Surrogate-model predictions

## beta-Ga2O3 (C2/m), Sr-on-Ga substitution adjacent to a single C atom replacing O
estimated HSE06 results
remark: shallow levels aren't counted
depth of the +3/+1 level below the CBM: 1.64 eV

## rutile SnO2, complex of one W atom in place of a host Sn atom and a single S atom replacing O at nearest-neighbour separation
ML-predicted HSE06 results
remark: shallow levels aren't counted
+8/+6 transition level relative to the CBM (downward): 2.63 eV